# Properties predicted by machine learning

[ML-r2SCAN with HSE06's shift] a-P₂O₅-La₂O₃ (molar ratio 84:16) (remark: a learned potential made the glass; this method failed a lab check): refractive index at 633 nm = 1.598
[ML-r2SCAN + SOC] RaGa₂I₈ (C2/m): valence spin splitting coefficient α = 0.0000 eV Å
[ML-r²SCAN] Ba₃MgIr₂O₉ (P3̄m1): net magnetic moment = 0.247 μB per atom
[ML-r2SCAN+rVV10] Sr₄Sb₃ (I4̄3d): interband ε2 (0.5 eV) = 27.4
[ML-r²SCAN] Sr₄Eu₄Zn₃PdO₁₅ (P6₃mc): distance to the next conduction band of its spin = 0.00 eV
[ML-r2SCAN+U shifted to the HSE06 gap] CdCr₂GeO₆ (R3): predicted onset above band gap = 0.240 eV
[ML-r²SCAN] MgPdZn (Pnma): Debye temperature of the mean phonon frequency = 301 K
[ML-r²SCAN] Ca₃TeS₆ (R3̄): elastic constant (C33) = 72 GPa